Estimates, from a fitted model

Columns: ML-estimated energy gap [eV]; ML-estimated melting temperature [K]; ML-estimated thermal expansion coefficient [10⁻⁶ K⁻¹]; ML-estimated volume modulus [GPa]
Sr2ZnMo0.92Ru0.08O6, 2.3 1789 11.6 140
In0.7Ga1.3HgSe4, 1.8 1140 9.1 38
I-42d KGaSO, 3.9 1239 15.4 49
Ge0.15Pb0.85Se, 0.26 1163 19.2 48
KGeP, 1.3 959 18.4 40
Ba4Te7, 1.3 1389 17.2 30
NaI0.9Cl0.1, 5.7 911 45.5 17
Yb2SI2O11, 3.8 1152 13.6 55
NiTeS3, 1.0 848 15.0 43
Sr6Bi6Se17, 0.74 1218 16.7 43
Fe6SO12, 2.3 1446 8.6 150
LiDyS2, 3.4 1811 16.8 51
orthorhombic KEuI3 (Pnma, orthorhombic), 2.7 867 29.1 15
Na3In2SnPS8, 2.7 942 17.4 24
Al2OSe2, 3.9 1391 8.6 32
In2Se3N, 1.3 1003 11.4 44